Output of a DFT surrogate for real and hypothetical materials:

Compound, Space group, Case, Functional, Remark, Result
non-crystalline LaNbZrOx (La:Nb:Zr = 50:45:5), -, -, ML-r2SCAN+rVV10, a learned potential made the glass, mass density ρ_m 5.6 g/cm^3
ZnZrTa2O8, P21/m, -, ML-r2SCAN, -, predicted bandgap energy 4.1 eV
amorphous Ta47Si36Mg17 oxide, -, -, ML-r2SCAN, a learned potential made the glass, per-atom formation energy -2.9 eV/atom
cesium titanium oxide Cs2Ti4O9, "C2/m, monoclinic", for T = 300 K, ML-r2SCAN, -, κ_lat without phonon-isotope scattering 2.5 W/mK